ML estimates for real and hypothetical materials.

At the ML-r2SCAN with HSE06 band edges level, Zn on S's site in MgZn3S4 (I-42m) (remark: further charges may be stable) shows an acceptor level (0/-) above Ev of 3.12 eV.
According to ML-DD-RSH-CAM, Si substituting for Sb in lithium hexafluoroantimonate (No. 148) (remark: further charges may be stable) has an acceptor level (0/-) above Ev of 5.63 eV.
According to ML-hybrid DFT (HSE06), Cr substituting for As in arsenic trisulfide (No. 14) (remark: further charges may be stable) has an acceptor level (0/-) above Ev of 1.85 eV.
According to ML-hybrid DFT (HSE06), a Mg-site vacancy in BaMgGeS4 (No. 11) (remark: further charges may be stable) has an acceptor level (0/-) above Ev of 1.00 eV.